Surrogate-model predictions

Formula, Symmetry, System, Method, Result
h-BN, -, nearest-neighbour configuration of interstitial C and Fe at a site normally held by B, ML-predicted HSE06, binding energy of the neutral pair 1.71 eV
m-HfO2, -, Br on O's site next to a vacancy of Hf, surrogate HSE06, "energy lowering upon pairing, Br_O(+1) + v_Hf(0) → Br_O–v_Hf(+1) 3.37 eV"
wurtzite AlN, -, complex of the Ti_Al substitutional defect and Mn substituting for Al at nearest-neighbour separation, estimated HSE06, binding energy (positive if they attract) (Fermi level at the valence band's top) -1.13 eV
β-Ga2O3, C2/m, Hf atom occupying a Ga site beside Hf replacing a Ga atom, ML-HSE06, binding energy with the Fermi level at mid-gap -0.32 eV
monoclinic ZrO2, -, Zr_i interstitial beside substitutional Y on the Zr sublattice, ML-estimated HSE06, binding energy (positive if they attract) (Y_Zr(-1) + Zr_i(+3) → Y_Zr–Zr_i(+2)) 0.9 eV
zinc-blende ZnS, -, first-neighbour pair formed by the In_Zn substitutional defect and the Cl-on-S substitution, ML-HSE06, binding energy (positive if they attract) (Fermi level at the valence band's top) -0.51 eV
cubic GaP, -, Br_P-In_Ga pair, estimated HSE06, energy released by the reaction Br_P(+2) + In_Ga(0) → Br_P–In_Ga(+2) 0.08 eV
wurtzite ZnO, -, Zn interstitial directly beside Te substituting for O, surrogate HSE06, binding energy (Fermi level at the conduction band's bottom) 0.39 eV
α-quartz SiO2, -, O vacancy adjacent to the Si interstitial, estimated HSE06, equilibrium binding energy at the conduction band's bottom 1.8 eV
wurtzite GaN, P63mc, nearest-neighbor pair of sulfur substituting for nitrogen and sodium on the gallium site, surrogate HSE06, binding energy (positive if they attract) (Fermi level at the valence band's top) 0.62 eV
C-type yttrium(III) oxide, -, vanadium in an interstitial position adjacent to a tungsten-for-yttrium substitution, ML-HSE, binding energy of the complex (energy released on pairing) for Fermi energy at mid-gap 0.07 eV
bixbyite In2O3, -, C on O's site next to S on O's site, ML-predicted HSE06, energy gain upon C_O(+4) + S_O(0) → C_O–S_O(+4) 0.36 eV
4H-SiC, -, Au-on-Si substitution immediately neighbouring Cl at an interstitial site, ML-HSE06, equilibrium binding energy at the valence band's top 0.88 eV
diamond, -, beryllium on the carbon site paired with a beryllium atom at an interstitial site, ML-estimated HSE06, binding energy of the pair in charge state -1 3.5 eV
InGaZnO4, P2/m, "1NN complex of Te occupying one O site with Al at a site normally held by Ga, an ordered alloy", estimated HSE06, stabilization energy of the pair in Al_Ga(0) + Te_O(+4) → Al_Ga–Te_O(+4) 0.32 eV
rhombohedral perovskite LaAlO3, -, "complex of Cd in place of one Al atom and an extra, interstitial Ni atom", estimated HSE06, binding energy of the neutral pair 3.35 eV